Q: What does ML-DFT (r2SCAN) give for Rh3ScLa2Ge4 (P-4m2)?
A: The electrical resistivity times electron MFP is 15.6 ×10⁻¹⁶ Ω m².

Q: What does ML-DFT (r2SCAN) give for Y3IrAl3Sn2 (P-62m)?
A: The interband imaginary permittivity ε″ at 1 eV is 11.1.

Task: estimate the ML-DFT (r2SCAN) result for Co5GeGa6 (Cmmm).
Answer: elastic constant C33 240 GPa

Task: estimate the ML-r²SCAN + spin-orbit coupling result for MgYB5O10 (P2_1/c).
Answer: VB spin-splitting coefficient α 0.0000 eV Å

Q: What does ML-DFT (r2SCAN) give for MoTa12O33 (C2)?
A: The maximum longitudinal piezoelectric strain constant is 0.5 pC/N.

Task: estimate the ML-r²SCAN+rVV10 result for CdTl3Cl5 (C2/m).
Answer: κph,min 0.296 W m⁻¹ K⁻¹

Task: estimate the ML-r²SCAN+rVV10 result for In4Au6K (P-6m2).
Answer: reflectance trough wavelength 508 nm

Q: What does ML-r²SCAN+rVV10 give for NaBi4Te7 (P-3m1)?
A: The cell volume per atom is 34.1 Å3/atom.

Task: estimate the ML-DFT (r2SCAN) result for Sc6Zn2P (P-62m).
Answer: reflectance trough wavelength 461 nm

Q: What does ML-r²SCAN+rVV10 give for Si3Ga4 (R-3m)?
A: The interband imaginary permittivity ε″ at 5 eV is 8.6.

Q: What does ML-DFT (r2SCAN) give for NbRhAu2 (Pmma)?
A: The heat of formation with spin-orbit effects included is -0.27 eV per atom.

Task: estimate the ML-DFT (r2SCAN) result for LaIn3Sc4O12 (Pm).
Answer: vibrational contribution to the free energy at 1000 K -228 meV per atom